- HfSnSe4 (P4122), Se vacancy: ML-HSE06 (remark: further charges may be stable) (0/-1) defect level above the top of the valence band 0.89 eV
- BaCO3 (Pnma, no. 62), substitutional N impurity at the O site: ML-HSE06 (remark: further charges may be stable) (0/-1) defect level above the top of the valence band 3.08 eV
- SnTiCa2Si2O10 (P-1, no. 2), substitutional Al impurity at the Sn site: ML-r²SCAN with HSE06 band edges (remark: further charges may be stable) (0/-1) defect level above the top of the valence band 1.49 eV
- BaLaAuSeS2 (Cmcm), Cu on La's site: ML-r²SCAN+rVV10 with HSE06 band edges (remark: further charges may be stable) (0/-1) defect level above the top of the valence band 0.42 eV